MgTi3N4 [Cmmm], neutral Mg vacancy, Mg-rich
functional: ML-DFT (r2SCAN)
formation energy: 2.29 eV

cubic Zr-Bi compound Zr<sub>7</sub>Bi [Fm-3m, cubic], neutral point defect V<sub>Zr</sub>, Zr-rich conditions
functional: ML-DFT (r2SCAN)
formation energy: 1.22 eV

monoclinic Zn<sub>17</sub>SrSeS<sub>17</sub> [P2<sub>1</sub>/c, monoclinic], neutral point defect V<sub>Se</sub>, Se-rich conditions
functional: ML-r2SCAN+rVV10
formation energy: 3.58 eV

trigonal tungsten dioxide (WO<sub>2</sub>) [P3<sub>1</sub>21, trigonal], neutral point defect V<sub>W</sub>, W-rich conditions
functional: ML-DFT (r2SCAN)
formation energy: 3.01 eV